Surrogate-model predictions for known or invented materials (not calculations)

When Tl2Pd2In [#127] is calculated with ML-r²SCAN, the resistivity at 300 K is 22.5 μΩ cm.
We ran ML-r²SCAN on CaMgZr8TiSnN12 [#156] and found that its resistivity at 300 K is 47 μΩ cm.
We ran ML-r²SCAN on Li2ZnIn [#216] and found that its resistivity at 300 K is 8.3 μΩ cm.
When Hf6MnZn2Co3 [#182] is calculated with ML-PBEsol, the resistivity at 300 K is 91 μΩ cm.